Neural-network predictions for known or invented materials (not first-principles results):

When TmMnO3 [P63cm] is calculated with ML-HSE06, the clamped-ion dielectric permittivity ε(∞) is 4.46.

When GeHfO4 [C2/m] is calculated with ML-HSE06, the predicted band gap is 5.58 eV.

We ran ML-r²SCAN with HSE06's shift on melt-quenched amorphous Ta0.78Ti0.12Lu0.1O2.34 (remark: a learned potential made the glass; this method failed a lab check) and found that its predicted Tauc gap is 4.52 eV.

We ran ML-r2SCAN on tetragonal Ag2MgSiTe4(001) surface [I-42m] and found that its ionization potential is 5.05 eV.